# Machine-learning estimates for materials that may not exist

We ran ML-DFT (r2SCAN) on rhombohedral Cd2SiO4 (space group R-3) and found that its mean longitudinal polar phonon is 49.6 meV.

We ran ML-r²SCAN+rVV10 on Rb3CrCl6 (space group P42/m) and found that its formation energy with spin-orbit coupling is -1.99 eV/atom.

We ran ML-DFT (r2SCAN) on cubic Al12Zn16Gd (space group I-43m) and found that its reflectance (450 nm) is 78.7 %.

We ran ML-r²SCAN+rVV10 with HSE06 band edges on TeO2(110) grown on GaS(0001) and found that its conduction offset (film less substrate) is 1.75 eV.

When Ti15Ga6N13 (space group Cm) is calculated with ML-DFT (r2SCAN), the estimated band gap with spin-orbit coupling is 0.01 eV.

We ran ML-DFT (r2SCAN) on trigonal Ag7Al7Mg9CaF48 (space group P-31c) and found that its mean sound speed is 3.07 km/s.

When hexagonal ZnZrU (space group P-62m) is calculated with ML-DFT (r2SCAN), the states at Fermi level with spin-orbit coupling is 1.09 per eV per atom.

We ran ML-DFT (r2SCAN) on rhombohedral GaPdIr2Sc4 (space group R-3m) and found that its elastic constant (C33) is 221 GPa.

When Sc5Rh4Ga (space group P4/mmm) is calculated with ML-DFT (r2SCAN), the elastic constant (C13) is 96 GPa.

When VCo8 (space group I4/mmm) is calculated with ML-DFT (r2SCAN), the Poisson ratio is 0.287.

When rhombohedral TiRb2SeO6 (space group R3) is calculated with ML-DFT (r2SCAN), the estimated least direct gap is 2.65 eV.

When triclinic Ag7Hf (space group P-1) is calculated with ML-DFT (r2SCAN), the unscreened plasma energy of free electrons is 4.21 eV.

When tetragonal Ni9Y2Ge (space group P4/mmm) is calculated with ML-DFT (r2SCAN), the interband ε2 (1 eV) is 44.9.

We ran ML-r²SCAN+U and HSE06 on trigonal SnNiZnF6 (space group P312) and found that its largest thickness coupling k2 is 0.67 %.

We ran ML-hybrid DFT (HSE06) on tetragonal CoAsWO6 (space group P-4) and found that its estimated least direct gap is 3.31 eV.

When orthorhombic Sb2GaAl2 (space group Cmmm) is calculated with ML-DFT (r2SCAN), the resistivity times mean free path is 18.8 ×10⁻¹⁶ Ω m².

We ran ML-hybrid DFT (HSE06) on SrZnTeO5 (space group C2/c) and found that its birefringence is 0.050.

We ran ML-DFT (r2SCAN) on the rhombohedral PbP3(10-11) surface (space group R-3m) and found that its tensile surface stress averaged over directions is 0.35 N/m.

We ran ML-r²SCAN+rVV10 on monoclinic Ga4As6Se10S5 (space group C2) and found that its vibrational free energy (200 K) is 3.2 meV/atom.

We ran ML-DFT (r2SCAN) on ZrTi2ZnIn2C2 (space group Imm2) and found that its resistivity times mean free path is 20.7 ×10⁻¹⁶ Ω m².

We ran ML-r²SCAN+U on monoclinic BiLuO3 (space group Cc) and found that its estimated gap slope with log volume is 2.50 eV.

We ran ML-r²SCAN+rVV10 on rhombohedral NdRbTe2 (space group R-3m) and found that its electron mass (along c) is 0.67 m_e.

We ran ML-DFT (r2SCAN) on monoclinic SnCoFe12Hf3As7 (space group C2/m) and found that its interband ε2 (1.5 eV) is 26.2.

We ran ML-r²SCAN+U on Ca2W3O8 (space group Cm) and found that its elastic constant (C33) is 229 GPa.

When orthorhombic UGd2N4 (space group Pbam) is calculated with ML-DFT (r2SCAN), the hole density of states mass is 2.24 m_e.

We ran ML-DFT (r2SCAN) on tetragonal Pd8AuY2 (space group P4/mmm) and found that its bulk over shear modulus is 2.81.

We ran ML-r²SCAN+rVV10 on the Li(100)/Hf3GaN(001) [Cmcm] interface and found that its shortest distance across is 2.32 Å.

We ran ML-r²SCAN+U and HSE06 on orthorhombic In4Ti3O10 (space group Imm2) and found that its reflectance below the gap is 0.161.

We ran ML-DFT (r2SCAN) on orthorhombic Cs2GeO2Se (space group Cmcm) and found that its estimated least direct gap with spin-orbit coupling is 3.04 eV.

When Sr3PdIrO6 (space group C2/c) is calculated with ML-r²SCAN shifted to the HSE06 gap, the onset of direct absorption at 1 per μm is 1.70 eV.

When tetragonal Zn3AuCa (space group I4mm) is calculated with ML-DFT (r2SCAN), the interband ε2 (2 eV) is 12.0.

We ran ML-DFT (r2SCAN) on tetragonal Al3Ti5 (space group P4/mmm) and found that its states at Fermi level is 0.73 per eV per atom.